Estimates from a network trained on simulations for possibly hypothetical materials

At the ML-r²SCAN+rVV10 level, HfNbSe4 (space group C2/m) shows a DOS(EF) of 0.397 per eV per atom.